These calculated values have been blurred a little, so none is exact

{"compound": "Al2O3", "space_group": "R-3c", "system": "interstitial N diffusion, corundum, charge +3", "method": "approximate r2SCAN", "remark": "r2SCAN's barrier changed by +0.36 eV from the smaller supercell to the larger, so it may not be converged in the cell's size", "migration barrier (in all three dimensions) [eV]": 3.22}
{"compound": "monoclinic HfO2", "system": "one S atom in place of a host O atom immediately neighbouring Lu on the Hf sublattice", "method": "approximate HSE06", "remark": "a level of Lu_Hf–S_O may be missing", "complex binding energy, Lu_Hf(-1) + S_O(+2) → Lu_Hf–S_O(+1) [eV]": 0.76}